Estimates, from a fitted model

compound | ML-estimated heat conductivity [W/(m K)]
RbTl2Br3 0.35
tetragonal Hf2Se7Sr3 (#136) 0.8
BaNa2O2 3.5
TiP3 11
AlSe 14
Ba0.4O13Sr0.6Ti6 2.1
Al1.2Ga2.8SnSb2Te 4.4
Al3Ba4ErO10 1.5
Ca3S2Te 5.1
Cu6AsBrO4 1.2
Rh3S2Si2 10
CaIn2Se4 1.2
CeN12Os4 15
Ag3Ce4Ge4 1.5
In2AgH4 8
AgBiCl6Rb2 0.43
As4Se3 1.3
Fe4LaPt12 14
HNa5NiO4 2.3
CuFe4P12 13
CeFe4Ru12 15
KTe3Ag5 0.21
AlLiS2 10
KLuSe2O8 2.3
Zr0.59Ti0.41CoSb 12
SnS0.39Se0.61 1.1
BiCdCl2S 0.60
Ca21Cd4Sb18 1.3
Eu0.01Mg2Sb2Yb0.99 2.7
Nb5S8 3.9
CsLaMo2O8 2.1
B13C1.9N0.1 59